Estimated by a model fitted to DFT

* trigonal V6C5 (0001)/C15 YRh2 (111) interface: ML-estimated r²SCAN+rVV10 W_sep 4.2 J m⁻²
* cubic RhSi (100)/A15 Cr3Si (100) interface: ML-estimated r²SCAN+rVV10 W_sep 4.4 J m⁻²
* AgMg(110) on Ta-ended Ta2B(001) (CuAl2 structure): ML-estimated r²SCAN+rVV10 (remark: this method has passed no lab check, and failed one on pairs that react) W_sep 2.8 J m⁻²
* layered antiperovskite Na4OI2 (001)/tetragonal Zr3GeO8 (001) interface: ML-estimated r²SCAN+rVV10 W_sep 0.3 J m⁻²
* bcc Ta (110)/orthorhombic MoO3 (100) interface: ML-estimated r²SCAN+rVV10 (remark: this method failed a lab check: work of separation) W_sep 3.9 J m⁻²
* 1T-PdTe2 (0001)/β-ThCl4 (101) interface: ML-estimated r²SCAN+rVV10 (remark: this method failed a lab check: work of separation) W_sep 0.2 J m⁻²
* rhombohedral SmSI (0001)/orthorhombic YF3 (101) interface: ML-estimated r²SCAN+rVV10 W_sep 0.2 J m⁻²
* Pnma SrGd2O4(001) on F-43m BAs(110): ML-estimated r²SCAN+rVV10 W_sep 1.2 J m⁻²
* Fm-3m Au(100) on Fm-3m BaF2(111): ML-estimated r²SCAN+rVV10 (remark: this method failed a lab check: work of separation) W_sep 0.5 J m⁻²
* C15 ZrW2 (110)/cubic Sc3InN (110) interface: ML-estimated r²SCAN+rVV10 W_sep 3 J m⁻²
* Pm-3m ThRh3(111) on I41/amd BaCu2O2(100): ML-estimated r²SCAN+rVV10 (remark: this method failed a lab check: work of separation) W_sep 2 J m⁻²
* tetragonal Nb5Ge3 (101)/TiO2 (101) [I4_1/amd] interface: ML-estimated r²SCAN+rVV10 (remark: this method failed a lab check: work of separation) W_sep 2.2 J m⁻²
* tetragonal Sn (110)/tetragonal TiAl (110) interface: ML-estimated r²SCAN+rVV10 W_sep 2 J m⁻²
* tetragonal CuAu (001)/orthorhombic Mg2SiO4 (100) interface: ML-estimated r²SCAN+rVV10 (remark: this method failed a lab check: work of separation) W_sep 1.3 J m⁻²
* fcc Cu (110)/rhombohedral Pt3Te4 (0001) interface: ML-estimated r²SCAN+rVV10 W_sep 1.5 J m⁻²
* tetragonal Nb3Si (100)/tetragonal MoSi2 (001) interface: ML-estimated r²SCAN+rVV10 W_sep 3.7 J m⁻²
* monoclinic MgV2O6 (001)/cubic GaN (100) interface: ML-estimated r²SCAN+rVV10 W_sep 2.3 J m⁻²
* Pm-3m Fe4N(110) on F-43m ZnS(110): ML-estimated r²SCAN+rVV10 (remark: this method failed a lab check: work of separation) W_sep 2.2 J m⁻²
* tetragonal NbAs (001)/cubic antiperovskite Ca3PN (100) interface: ML-estimated r²SCAN+rVV10 (remark: this method failed a lab check: work of separation) W_sep 2.2 J m⁻²
* P63/mmc TaS2(0001) on F-43m GaAs(110): ML-estimated r²SCAN+rVV10 (remark: this method failed a lab check: work of separation) W_sep 0.3 J m⁻²
* bcc Nb (100)/rhombohedral FeBO3 (10-14) interface: ML-estimated r²SCAN+rVV10 (remark: this method failed a lab check: work of separation) W_sep 2.5 J m⁻²
* marcasite-type CuSe2 (010)/tetragonal Sn (100) interface: ML-estimated r²SCAN+rVV10 W_sep 0.6 J m⁻²
* cubic BaZrO3 (100)/monoclinic ZrSe3 (001) interface: ML-estimated r²SCAN+rVV10 W_sep 0.4 J m⁻²
* L21 Co2MnAl (110)/tetragonal Bi2O2Se (112) interface: ML-estimated r²SCAN+rVV10 (remark: this method failed a lab check: work of separation) W_sep 1.5 J m⁻²
* orthorhombic Sb2S3 (100)/tetragonal Ba4As2O (001) interface: ML-estimated r²SCAN+rVV10 W_sep 1 J m⁻²
* tetragonal Ta2Ni (101)/cubic AuZn (100) interface: ML-estimated r²SCAN+rVV10 W_sep 4 J m⁻²
* rhombohedral Ni3C (11-23)/cubic C (100) interface: ML-estimated r²SCAN+rVV10 (remark: this method failed a lab check: work of separation) W_sep 4.2 J m⁻²
* monoclinic BiSe2 (100)/cubic BeS (110) interface: ML-estimated r²SCAN+rVV10 W_sep 0.4 J m⁻²
* cubic FeCo (110)/cubic PtSn2 (110) interface: ML-estimated r²SCAN+rVV10 W_sep 2.9 J m⁻²
* I-4 BAsO4(100) on Fm-3m SnTe(100): ML-estimated r²SCAN+rVV10 W_sep 0.4 J m⁻²
* P42/mnm IrO2(101) on Pm-3m YZn(100): ML-estimated r²SCAN+rVV10 W_sep 6 J m⁻²
* bcc Mo (110)/cubic Pd16S7 (110) interface: ML-estimated r²SCAN+rVV10 W_sep 4 J m⁻²